Estimated by a model fitted to DFT

Compound & System & Functional & Association energy for neutral defects (isolated defects minus complex) [eV] \\
\hline
ferroelectric orthorhombic HfO$_2$ & Hf-site In complexed with Hf-site Fe & surrogate HSE & 0.59 \\